To the reader: each result here is what a machine-learned model estimates the named functional would give, not a calculation or measurement. Some random noise has been added.

Property: minimum segregation energy (interface minus semiconductor interior, at the most favourable site); system: substitutional S located at the SiGe(110)/TiSi boundary (remark: an idealized interface); surrogate r2SCAN value: about -2.8 eV.
Applied to interstitial F in the first coordination shell of an extra Cu atom between lattice sites in rutile GeO2, surrogate HSE06 gives the complex binding energy (sum of the two neutral formation energies minus that of the neutral pair) as 2.81 eV.
If surrogate HSE06 is used for interstitial vanadium with substitutional W on the Ge site as its nearest neighbour in germanium, the resulting pair binding energy (neutral charge states, negative if unbound) is 2.2 eV.
For a single Na interstitial as a nearest neighbour of Zn at an interstitial site in LaAlO3, we find the surrogate HSE06 complex binding energy (sum of the two neutral formation energies minus that of the neutral pair) to be about 0.83 eV.
The relaxed work of separation obtained with surrogate r2SCAN for O-ended PtCoO2(0001) (delafossite structure) covered first with 4.2 atoms/nm² of H and then with Ir(111) (remark: not checked against measurements) is about 1.14 J/m².
Here the neutral-interstitial binding energy for the F_i defect trapped by the vacancy-centred TeV cluster in Ge is given by surrogate HSE06 as 2.0 eV.
The surrogate r2SCAN+rVV10 number for the relaxed work of separation of the Cu(001)/V2C(111) (ζ-Fe2N structure) interface after the addition of an amount of B equivalent to 0.43 ML (remark: this method has passed no lab check, and failed one on pairs that react) is 3.57 J/m2.
According to surrogate HSE06, the neutral-state binding energy for the nearest-neighbour configuration of the S_i defect and the Li-on-Si substitution in SiGe equals about 2.49 eV.
With exchange and correlation described by surrogate r2SCAN, the interfacial dopant segregation energy for Se on a host lattice site at the interface of Na (bcc) on SiGe(110) (remark: an idealized interface) is -2.7 eV.
The surrogate r2SCAN interface segregation energy for Al at a site normally held by Ge at the boundary between Ge(110) and a film of Yb (remark: an idealized interface) is -1.25 eV.
Density functional theory with surrogate HSE06 puts the complex binding energy (sum of the two neutral formation energies minus that of the neutral pair) for a defect pair in Ge (Fd-3m) with one Co atom in place of a host Ge atom next to an extra Ti atom between lattice sites at 2.72 eV.
For reference, the surrogate HSE06 neutral complex binding energy for Sb substituting for Cu and the Al-on-Cu substitution side by side in cuprite Cu2O is 2.0 eV.
Based on surrogate HSE06, the defect-defect binding energy for one In atom in place of a host Hf atom adjacent to Pt substituting for Zr in HfZrO4 (remark: all defects neutral) is estimated at 0.7 eV.
